Machine-learned estimates follow: all values approximate what the named method would give, and none is a calculation or measurement. Some random noise has been added.

Q: What is the ML-HSE06 binding energy (drop in energy from two distant neutral defects to one neutral pair) for one Y atom in place of a host Si atom as a nearest neighbour of substitutional Bi in silicon? A: about 2.5 eV.
Q: What is the ML-HSE06 neutral-pair binding energy for H substituting for S with the C_S substitutional defect as its nearest neighbour in monolayer MoS2? A: about 0.8 eV.
For CuAu(101) on monoclinic tungsten trioxide-type WO3(001) with 1.2e15 F atoms per square centimetre trapped beneath the film (remark: not checked against measurements), the relaxed work of separation (cost per unit area of detaching the film, with the impurity on the more favourable face) at the ML-r2SCAN level of theory is about 0.3 J/m².
Next is the nearest-neighbour configuration of the Au_N substitutional defect and one Ag atom in an interstitial position in Si2N2O (Cmc21), where ML-HSE06 puts the defect-pair binding energy (all species neutral, positive for attraction) at about 3.5 eV.
When Se on the Si sublattice at the plane of contact between V3Si and SiGe(110) (remark: an idealized interface) is treated with ML-r2SCAN, the minimum segregation energy (interface minus semiconductor interior, at the most favourable site) is about -2.2 eV.
For Os(0001) on C-ended WC(0001) (tungsten carbide structure) with 6.8e14 O atoms per square centimetre between them (remark: this method has passed no lab check, and failed one on pairs that react), the interfacial work of separation at the ML-r2SCAN+rVV10 level of theory is 1.22 J/m².
Estimated interfacial work of separation (both surfaces relaxed, impurity retained by the one that binds it more strongly) for the Sn(100)/rock salt-type NbN(001) interface with H at 0.90 monolayer coverage (remark: this method has passed no lab check, and failed one on pairs that react) (ML-r2SCAN+rVV10): 0.74 J/m².
According to ML-HSE06, the defect-pair binding energy for Ru at a site normally held by Ge directly beside substitutional Ba on the Ge site in SiGe, ordered as zinc blende (the real alloy is random) (remark: all defects neutral) equals 1.0 eV.
Within ML-HSE06, the defect-defect binding energy for the Al vacancy and Si occupying one Al site in adjacent positions in the AlAs lattice (remark: all defects neutral) comes to 1.7 eV.
In the ML-HSE06 description of a single BeV defect in silicon after capturing one S atom in an interstitial position, the interstitial trapping energy (energy before capture minus energy after, neutral charge states throughout) is 5.6 eV.
The entry for an interstitial Li atom placed at the amorphous La0.6Sc0.4O1.5-on-SiGe(001) interface (remark: an idealized interface; a learned potential made the glass) records the ML-r2SCAN segregation energy per dopant atom as about -0.9 eV.
Going by ML-r2SCAN, the segregation energy (negative when the best interface site is more stable than a site inside the semiconductor) for Zn at a site normally held by Si located at the SiGe(001)/LaSi2 boundary (remark: an idealized interface) should be -1.3 eV.
ML-HSE06 puts the pair binding strength (energy by which the neutral pair lies below its separate neutral constituents) for rutile GeO2 containing the S_i defect and the Sb_Ge substitutional defect as nearest neighbours at about 1.08 eV.
For the Zn2SeV cluster in germanium, the total binding energy (energy released on assembling the neutral cluster from isolated neutral defects) at the ML-HSE06 level of theory is about 4.1 eV.
In ML-HSE06, the pair stabilization energy (energy saved by combining two neutral defects into a neutral complex) associated with the first-neighbour pair formed by P substituting for Sb and the Ti interstitial in zinc-blende GaSb is about 0.5 eV.
When Ni(001) deposited over a sheet density of 3.2e14 H atoms per cm² on Ta-ended ε-TaN-type TaN(0001) (remark: this method has passed no lab check, and failed one on pairs that react) is treated with ML-r2SCAN+rVV10, the relaxed adhesion energy (work per area to split the interface, minimized over which surface keeps the impurity) is 4.64 J/m2.
In ML-r2SCAN, the interface segregation energy (lowest-energy interface site minus semiconductor bulk site) associated with Te on a host lattice site at the buried interface of Au-covered SiGe(001) (remark: an idealized interface) is -1.67 eV.
Property: relaxed film-substrate work of separation; system: an overlayer of Ni(001) on HfO2(101) (tetragonal zirconia structure) with 5.6 N atoms per square nanometre at the buried interface (remark: this method failed a lab check: a work of adhesion's change between two substrates); ML-r2SCAN+rVV10 value: 0.8 J/m2.
